| Crystal | Symmetry | Method | Formation energy per atom including spin-orbit coupling [eV/atom] |
|---|---|---|---|
| In4AuBa2Ge3 | P-4m2 | ML-r²SCAN | -0.45 |